Machine-learning estimates, not calculations

Al₂O₃(011̄2) (corundum type) covered by TiN(001) was studied in ML-r2SCAN+rVV10 (remark: this method failed a lab check: a work of adhesion's change between two substrates), where its ideal work of separation equals 1.17 J/m2. P-3m1 Ta2C(0001) on P63/mmc Ta2AlC(0001) was studied in ML-r2SCAN+rVV10, where its ideal work of separation equals 6.93 J/m2. Within ML-r2SCAN+rVV10, P63/mmc BaAgP(10-10) on F-43m SiC(110) is found to have an ideal work of separation of 1.32 J/m2. Within ML-r2SCAN+rVV10, Pm3̄m LaMg(110) covered by P4₁2₁2 Ti₅Si₄(001) is found to have an ideal work of separation of 2.53 J/m2. B-type pentoxide-structured Nb₂O₅(110) covered by Zr(0001) was studied in ML-r2SCAN+rVV10 (remark: this method failed a lab check: a work of adhesion's change between two substrates), where its ideal work of separation equals 3.28 J/m2. Within ML-r2SCAN+rVV10, R3̄m Sb(011̄5) covered by Im3̄m Na(100) is found to have an ideal work of separation of 0.97 J/m2. Within ML-r2SCAN+rVV10, RuAl(110) on Nb-ended Nb2AlC(0001) (211 MAX structure) (remark: this method has passed no lab check, and failed one on pairs that react) is found to have an ideal work of separation of 5.15 J/m2. Within ML-r2SCAN+rVV10, Fm3̄m DyH₂(111) covered by Fm3̄m TaN(100) is found to have an ideal work of separation of 2.22 J/m2. R3̄m PdCoO₂(011̄5) covered by Fm3̄m Ag(111) was studied in ML-r2SCAN+rVV10, where its ideal work of separation equals 2.22 J/m2. Within ML-r2SCAN+rVV10, Fm-3m Mg2Si(110) on Fm-3m BaS(100) is found to have an ideal work of separation of 0.51 J/m2. Within ML-r2SCAN+rVV10, P6₃/mmc MoTe₂(0001) covered by F4̄3m InAs(100) is found to have an ideal work of separation of 0.34 J/m2. Within ML-r2SCAN+rVV10, P6/mmm YCo5(10-10) on P42/mnm GeO2(100) (remark: this method failed a lab check: work of separation) is found to have an ideal work of separation of 2.18 J/m2. Within ML-r2SCAN+rVV10, P4/nmm PbBrF(001) covered by P6̄m2 WC(101̄0) (remark: this method failed a lab check: work of separation) is found to have an ideal work of separation of 0.3 J/m2. Within ML-r2SCAN+rVV10, La(001) on BeAl2O4(101) (olivine structure) (remark: this method failed a lab check: a work of adhesion's change between two substrates) is found to have an ideal work of separation of 1.78 J/m2. Within ML-r2SCAN+rVV10, Cmcm TaB(111) on Pa-3 PdSb2(111) is found to have an ideal work of separation of 2.96 J/m2. Immm Na₂PtO₂(011) covered by P6₃/mmc Re(0001) was studied in ML-r2SCAN+rVV10 (remark: this method failed a lab check: work of separation), where its ideal work of separation equals 0.76 J/m2. Within ML-r2SCAN+rVV10, I4/mmm Th2N2Te(103) on Pnma SnS(100) is found to have an ideal work of separation of 0.61 J/m2. Within ML-r2SCAN+rVV10, Im3̄m W(110) covered by P6₃/mmc CrSb(101̄0) is found to have an ideal work of separation of 3.41 J/m2. Pm-3m YPt3(110) on R-3 CaSnO3(10-14) was studied in ML-r2SCAN+rVV10 (remark: this method failed a lab check: work of separation), where its ideal work of separation equals 1.97 J/m2. P6₃/mmc Ti₂GaN(0001) covered by Fd3̄m LaPt₂(100) was studied in ML-r2SCAN+rVV10, where its ideal work of separation equals 3.82 J/m2. R3̄m SnSb₂Te₄(0001) covered by Fm3̄m Pd(100) was studied in ML-r2SCAN+rVV10 (remark: this method failed a lab check: work of separation), where its ideal work of separation equals 2.14 J/m2. Within ML-r2SCAN+rVV10, P6₃/mmc BaAgSb(0001) covered by R3̄m LiPb(112̄0) (remark: this method failed a lab check: work of separation) is found to have an ideal work of separation of 0.46 J/m2. I4/mmm NbGa₃(112) covered by I4/mmm TiAl₃(101) was studied in ML-r2SCAN+rVV10, where its ideal work of separation equals 3.01 J/m2. Within ML-r2SCAN+rVV10, R3̄m RbSmO₂(101̄4) covered by P2₁/m TiS₃(001) is found to have an ideal work of separation of 0.67 J/m2.